According to ML-r2SCAN with HSE06 band edges, WNi4 on GaP(110) (remark: this method failed a lab check) has an electron barrier of 1.3 eV.

At the ML-r2SCAN with HSE06 band edges level, Ti3Cu4 on InAs(110) (remark: this method failed a lab check) shows an electron barrier of -0.5 eV.

At the ML-r2SCAN with HSE06 band edges level, MgPd on 3C-SiC(001) (remark: this method failed a lab check) shows an electron barrier of 0.6 eV.

According to ML-r2SCAN with HSE06 band edges, CaSn3 on Si(001), with segregated Al (remark: this method failed a lab check) has an electron barrier of 0.4 eV.

According to ML-r2SCAN with HSE06 band edges, Rh3Se8 on BAs(001) (remark: this method failed a lab check) has an electron barrier of 1.2 eV.

According to ML-r2SCAN with HSE06 band edges, NbRh3 on GaAs(001) (remark: this method failed a lab check) has an electron barrier of 0.6 eV.

According to ML-r2SCAN with HSE06 band edges, IrTe2 on InAs(001) (remark: this method failed a lab check) has an electron barrier of -0.3 eV.

According to ML-r2SCAN with HSE06 band edges, VPd3 on AlGaAs2(110) (remark: this method failed a lab check) has an electron barrier of 0.9 eV.

According to ML-r2SCAN with HSE06 band edges, V3Rh on ZnTe(110) (remark: this method failed a lab check) has an electron barrier of 1.0 eV.

At the ML-r2SCAN with HSE06 band edges level, ZrMo2 on InGaP2(110) (remark: this method failed a lab check) shows an electron barrier of 0.8 eV.

At the ML-r2SCAN with HSE06 band edges level, PdSi on 3C-SiC(110) (remark: this method failed a lab check) shows an electron barrier of 0.6 eV.

According to ML-r2SCAN with HSE06 band edges, ScP on N-terminated diamond(001) (remark: this method failed a lab check) has an electron barrier of 3.4 eV.